Q: What does ML-r2SCAN give for Mg$_{8}$IrIn$_{2}$ (Imm2, no. 44)?
A: The imaginary part of the interband dielectric function at 5 eV is 2.59.

Q: What does ML-r2SCAN shifted to the HSE06 gap give for Y2ZnS4 (Pnma)?
A: The direct absorption onset at α = 10 μm⁻¹ is 4.18 eV.